Rough figures, taken from calculations and perturbed at random

The nearest-neighbour configuration of substitutional C on the O site and an extra Li atom between lattice sites in monoclinic HfO2 (P21/c) was studied in approximate HSE06 (remark: at or just beyond a band edge in HSE06), where its E(-1/-3) − E_VBM equals 5.53 eV.
Within approximate HSE06, a nearest-neighbor pair of Zn substituting for Al and Cl substituting for O in α-Al2O3 (R-3c) is found to have an equilibrium binding energy at the valence band's top of 0.89 eV.
The C monovacancy paired with one O atom in place of a host C atom at nearest-neighbour distance in 4H-SiC (P63mc) was studied in approximate HSE06, where its binding energy (positive if they attract) (O_C(0) + v_C(-1) → O_C–v_C(-1)) equals 2.45 eV.
Within approximate r2SCAN, Zn atom at an interstitial site [+2] in wurtzite GaN is found to have a diffusion barrier (within the (0 0 1) plane) of 1.51 eV.
Within approximate HSE06, a nearest-neighbor pair of a W atom occupying an In site and N in place of one O atom in bixbyite In2O3 is found to have a defect-pair binding energy for N_O(-1) + W_In(+3) → N_O–W_In(+2) of 1.68 eV.
The O monovacancy and N substituting for O on neighbouring sites in monoclinic ZrO2 (P21/c) was studied in approximate HSE06, where its thermodynamic charge transition level (+1/0) from the valence band equals 3.71 eV.
C on Si's site next to interstitial Cu in Si-I was studied in approximate HSE06 (remark: C_Si–Cu_i(0) is lower with its parts further apart), where its binding energy (positive if they attract) (between neutral defects) equals -0.41 eV.
Al on Zr's site next to Sc on Hf's site in HfZrO4 (Pc) (an ordered alloy) was studied in approximate HSE06 (remark: Al_Zr–Sc_Hf can rearrange into a lower defect), where its binding energy of the pair in charge state -2 equals 0.43 eV.